Estimates, from a fitted model

# ML-estimated Debye temperature θ_D [K]; ML-estimated room-temperature thermal conductivity [W/(m K)]; ML-estimated Vickers hardness [GPa]; ML-estimated enthalpy of formation [eV/atom]; ML-estimated modulus of rigidity [GPa]
Pr2SiS5: 300 1.3 3.54 -1.85 31
CoNa2F5: 365 2.3 1.90 -2.60 22
GaGd2Ge3: 268 10 3.86 -0.71 42
AlCe3C: 232 2.7 3.64 -0.44 32
NbPdTiTaZr: 269 20 4.53 -0.30 51
Sb2Co0.1Fe0.9S4: 241 1.4 1.43 -0.37 18
V2MgAs2: 343 4.4 5.2 -0.57 54
Nb0.294Ta0.006Ti0.69Cr2.01: 492 35 8.9 -0.05 80
Bi2Cu: 151 20 1.87 0.05 18
Fe3As2: 310 3.3 4.73 -0.18 44
NiSbP: 353 11 7.3 -0.31 59
CeHfTiNbV: 188 9 2.92 -0.08 29
LiGe11: 322 18 5.1 -0.03 37
LaSr0.3Ba0.7NiO4: 362 3.1 7.1 -2.69 59
Ir2Ru15S15: 355 4.6 7.5 -0.44 68
RuAgV2O8: 374 2.0 5.7 -1.70 36
LiSb: 217 6.8 1.40 -0.44 15
ZrNi2Sb: 294 10 5.5 -0.67 58
Co2Ge4O: 352 14 7.1 -0.46 61
TaSiAu: 303 12 7.4 -0.31 80
TbBi3: 128 16 0.91 -0.54 15
NiPb2: 166 25 2.06 -0.02 24
CaPdGe3: 264 25 3.87 -0.54 26
In4Sr5P5: 253 2.2 3.32 -0.85 28
NaCuPS3: 267 1.1 2.02 -0.68 16
BaGe2Pd2: 228 13 3.39 -0.73 29
Rh2Sn3CuS10: 300 2.3 3.62 -0.54 35
ZnFe4P12: 680 11 11.6 -0.45 120
Mo0.26W0.74: 392 130 4.29 -0.03 150
NaAl0.99Ga0.01Si: 376 4.2 2.42 -0.19 23
Al1.99ZnIn0.01Te4: 220 3.3 2.34 -0.61 21
Cr2CN: 763 22 18.7 -0.39 170